{"compound": "amorphous Ta2O5-doped MgO (6.4 mol% Ta2O5)", "method": "ML-r²SCAN+rVV10", "remark": "a learned potential made the glass", "Young's modulus [GPa]": 127}
{"compound": "Cs3LiCe2Se6", "space_group": "C2/m", "method": "ML-r²SCAN+rVV10", "hole eff. mass [mₑ]": 2.81}
{"compound": "1T-TaSe2–single-layer PtSe2 interface", "method": "ML-r²SCAN+rVV10 with HSE06 band edges", "remark": "this method failed a lab check", "electron barrier height [eV]": 0.86}
{"compound": "orthorhombic Bi2GeSe5", "space_group": "Pnma, #62", "system": "(301) slab, from the bulk band edges", "method": "ML-r²SCAN+rVV10", "valence band maximum below the vacuum level [eV]": 5.50}
{"compound": "amorphous SiO2-P2O5-CaO-La2O3 (molar ratio 46.8:21.4:23.4:8.4)", "method": "ML-r²SCAN+rVV10", "remark": "a learned potential made the glass", "formation energy [eV per atom]": -3.00}
{"compound": "orthorhombic Sr8AlInGeO14", "space_group": "Cmcm, #63", "system": "(041) slab", "method": "ML-r2SCAN meta-GGA", "valence band maximum below the vacuum level [eV]": 3.96}
{"compound": "monoclinic Tb(SO4)(OH)", "space_group": "P2_1/c, #14", "method": "ML-r2SCAN meta-GGA", "G [GPa]": 44.0}
{"compound": "CrFe3Si4", "space_group": "P21", "method": "ML-r2SCAN meta-GGA", "G [GPa]": 135}
{"compound": "solid solution of indium in copper at a temperature of 850 K", "method": "ML-r2SCAN meta-GGA", "Gibbs free energy of grain boundary segregation [eV]": -0.54}
{"compound": "PdSnP3", "space_group": "Pnma", "method": "ML-r2SCAN meta-GGA", "G [GPa]": 46.0}
{"compound": "orthorhombic Li4Ho3Sn4", "space_group": "Immm, #71", "system": "(010) slab", "method": "ML-r²SCAN+D4", "electron work function [eV]": 3.58}
{"compound": "trigonal BaBe2As2", "space_group": "P-3m1, #164", "system": "temperature: 300 K", "method": "ML-r²SCAN+rVV10", "isotopically pure lattice thermal conductivity [W m⁻¹ K⁻¹]": 12.3}